Estimates, from a fitted model

compound | ML-estimated α_L [×10⁻⁶ K⁻¹]
TiC0.81N0.19 is 9
YPAu is 12
H7 O1 Tl5 is 29
Ba1 Br3 Cl2 Cs1 Rb2 is 37
Al1 Ce2 Nb1 O7 is 9
Ti0.8V0.2 is 9
B3 Ga1 O6 is 11
Hf2 Se1 Si1 is 9
Fe2O0.658V0.0262C0.2358 (P-31m) is 15
Eu3Nb3Si3Fe5O24 is 5.3
Mn1 Si2 is 11
Ga2 Ge1 S6 Zn1 (R3) is 9
TmH1.96S0.015Au0.005 is 15
Te4 V1 is 15
Na4 O14 Te3 W2 is 21
CuSb0.4Bi0.6S2 is 12
Bi1 Li1 Te2 is 24
Si2Ag6B is 17
H3 Ti1 is 15
LaCr0.7Mg0.3O3 is 9
Pd0.01Pt0.99 is 9
Co2 O3 is 8
Li2B29 is 7.1
Al4 La1 is 15